Approximate values: calculated results with some random noise added.

Modelling a gallium substitutional on magnesium adjacent to a vacancy on the oxygen sublattice in periclase (MgO) with approximate r2SCAN meta-GGA, one finds that the (0/-1) CTL above the VBM is about 5.6 eV.
Approximate r2SCAN meta-GGA predicts the (0/-1) CTL above the VBM for La on Zr's site next to W on Hf's site in HfZrO4 (Pc, an ordered alloy) to be 3.13 eV.
Property: (+1/0) CTL above the VBM; system: a germanium substitutional on gallium adjacent to a manganese substitutional on gallium in wurtzite GaN; approximate r2SCAN meta-GGA value: about 0.7 eV.
As for F on C's site next to N on C's site in 4H-SiC (P63mc), the (0/-1) CTL above the VBM with approximate r2SCAN meta-GGA comes out at about 2.6 eV.
Applied to C on N's site next to C on N's site in wurtzite AlN (P63mc) (remark: C_N–C_N(+4) may not be converged; C_N–C_N(+3) may not be converged), approximate HSE06 hybrid DFT gives the (+4/+3) CTL above the VBM as 1.1 eV.
Using approximate HSE06 hybrid DFT, we find that the (0/-2) CTL above the VBM for an yttrium substitutional on hafnium adjacent to an yttrium substitutional on hafnium in HfZrO$_4$ (Pc, ordered alloy structure) is 1.07 eV.
For a zinc substitutional on yttrium in cubic Y$_2$O$_3$ (Ia$\bar{3}$), we find the approximate r2SCAN meta-GGA (0/-1) CTL above the VBM to be about 1.21 eV.
Approximate r2SCAN meta-GGA (-1/-2) CTL above the VBM for a vacancy on the calcium sublattice in fluorite CaF$_2$: about 0.5 eV.
Next is interstitial H next to interstitial O in α-quartz SiO2 (P3221), where approximate HSE06 hybrid DFT puts the (+1/0) CTL above the VBM at about 2.0 eV.
According to approximate PBE0, the (0/-1) CTL above the VBM for a magnesium substitutional on silicon adjacent to an oxygen substitutional on nitrogen in beta-Si$_3$N$_4$ equals 1.12 eV.
For a magnesium substitutional on hafnium in monoclinic HfO$_2$ (P2$_1$/c) (remark: the host may rearrange around Mg_Hf(+2); the host may rearrange around Mg_Hf(+1)), the approximate PBE0 (+2/+1) CTL above the VBM is about 0.69 eV.
Our approximate r2SCAN meta-GGA estimate of the (0/-1) CTL above the VBM for B on Al's site next to Si on Al's site in wurtzite AlN (P63mc) is 4.3 eV.
